Properties predicted by machine learning for real and hypothetical materials (not first-principles results)

* hexagonal terbium iron bismuth antimonide Tb6FeBi2Sb4 (space group P-62m, hexagonal): ML-r2SCAN+rVV10 ω_p 1.75 eV
* monoclinic VW4Mo intermetallic (space group C2/m, monoclinic): ML-r2SCAN meta-GGA ω_p 6.65 eV
* orthorhombic zinc scandium nitride ZnScN (space group Pbcm, orthorhombic): ML-r2SCAN meta-GGA ω_p 3.56 eV
* hexagonal KCl2F8 (space group P-6m2, hexagonal): ML-r2SCAN meta-GGA ω_p 1.31 eV
* Cu2RuO5 (space group P2/m): ML-r2SCAN meta-GGA ω_p 1.64 eV
* rhombohedral Li3CaMg4MnAg4 (space group R-3m, rhombohedral): ML-r2SCAN meta-GGA ω_p 4.94 eV
* orthorhombic La2IrPt intermetallic (space group Amm2, orthorhombic): ML-r2SCAN meta-GGA ω_p 4.62 eV
* monoclinic La6Ge3TeS2 (space group C2/m, monoclinic): ML-r2SCAN+rVV10 ω_p 1.25 eV
* CeIr2Ni2 (space group I4/mmm): ML-r2SCAN meta-GGA ω_p 3.22 eV
* tetragonal ordered Hf0.8Ti0.2Zn (space group P4/mmm, tetragonal): ML-r2SCAN meta-GGA ω_p 2.01 eV
* VOsN2 (space group Pmc21): ML-r2SCAN meta-GGA ω_p 3.64 eV
* Sr8InGe3Ru8 (space group C2/c): ML-r2SCAN meta-GGA ω_p 1.84 eV
* orthorhombic yttrium gallium germanide Y2GaGe (space group Cmcm, orthorhombic): ML-r2SCAN meta-GGA ω_p 2.91 eV
* monoclinic Sr2Ca6Y4Rh3 intermetallic (space group P2_1, monoclinic): ML-r2SCAN meta-GGA ω_p 1.68 eV
* rhombohedral Ti2Ir3Al2 intermetallic (space group R-3m, rhombohedral): ML-r2SCAN meta-GGA ω_p 3.38 eV
* La17ScAl3Zn9 (space group P-3m1): ML-r2SCAN meta-GGA ω_p 1.94 eV
* orthorhombic Hf4Ti6NiSn8Ir5 (space group Cmmm, orthorhombic): ML-r2SCAN meta-GGA ω_p 2.03 eV
* MnMo2 (space group I41/amd): ML-r2SCAN meta-GGA ω_p 3.89 eV
* monoclinic Tm5Se5O2 (space group C2/m, monoclinic): ML-r2SCAN+rVV10 ω_p 1.91 eV
* rhombohedral tin selenide Sn5Se6 (space group R-3, rhombohedral): ML-r2SCAN+rVV10 ω_p 2.13 eV
* tetragonal manganese cobalt silicide MnCoSi2 (space group P4/mmm, tetragonal): ML-r2SCAN meta-GGA ω_p 4.27 eV
* tetragonal magnesium platinum germanide Mg2PtGe2 (space group P-4c2, tetragonal): ML-r2SCAN meta-GGA ω_p 4.03 eV
* rhombohedral Ba6Mg2Al8Cu9Ge3 (space group R3m, rhombohedral): ML-r2SCAN meta-GGA ω_p 2.76 eV
* orthorhombic NiPd5Cu2 intermetallic (space group Pbam, orthorhombic): ML-r2SCAN meta-GGA ω_p 4.93 eV